1. ScZn contact on Cd<sub>2</sub>SeTe(001): ML-DFT-r2SCAN interfacial energy per unit area (γ<sub>int</sub>) -0.80 J/m²
2. Sm contact on c-BN(110): ML-DFT-r2SCAN interfacial energy per unit area (γ<sub>int</sub>) 1.48 J/m²
3. Y3Au2 on InP(001): ML-DFT-r2SCAN interfacial energy per unit area (γ<sub>int</sub>) -1.54 J/m²
4. TiCr2 on GaAs(001): ML-DFT-r2SCAN interfacial energy per unit area (γ<sub>int</sub>) 0.39 J/m²
5. Ti<sub>2</sub>AlN contact on ZnO(10-10): ML-DFT-r2SCAN interfacial energy per unit area (γ<sub>int</sub>) -3.59 J/m²
6. ScAl<sub>3</sub> contact on O-terminated diamond(110): ML-DFT-r2SCAN interfacial energy per unit area (γ<sub>int</sub>) -4.06 J/m²
7. NbRh contact on ZnS(001): ML-DFT-r2SCAN interfacial energy per unit area (γ<sub>int</sub>) 0.65 J/m²
8. Pt5Ga3 on InP(001): ML-DFT-r2SCAN interfacial energy per unit area (γ<sub>int</sub>) 0.49 J/m²